Machine-learning estimates, not calculations

Within ML-r2SCAN+rVV10, orthorhombic Pd₇Se₄(010) deposited on orthorhombic Ag₂BaSnS₄(010) (remark: this method failed a lab check: work of separation) is found to have an ideal work of separation (W_sep) of 1 J/m2.

Within ML-r2SCAN+rVV10, pyrochlore Bi₂Ir₂O₇(100) deposited on hexagonal AlN(11-20) (remark: this method failed a lab check: work of separation) is found to have an ideal work of separation (W_sep) of 2.1 J/m2.